Surrogate-model predictions

With ML-estimated r2SCAN+rVV10, we obtain for P4/mmm MnGa(001)/Cmcm YSi(001) a work of separation (WoS) of 2.57 J/m^2.

Calculations on Fm-3m Ni(110)/P63/mcm Zr5Si3(10-10) with ML-estimated r2SCAN+rVV10 yield a work of separation (WoS) of 4.27 J/m^2.

With ML-estimated r2SCAN+rVV10, we obtain for Li(110) on a SiC(110) (zinc blende structure) substrate (remark: this method failed its lab check) an interfacial cleavage energy of 2.27 J/m^2.

Calculations on F-43m NiMnSb(110) on C2/m CoGe(110) with ML-estimated r2SCAN+rVV10 yield a work of separation (WoS) of 2.68 J/m^2.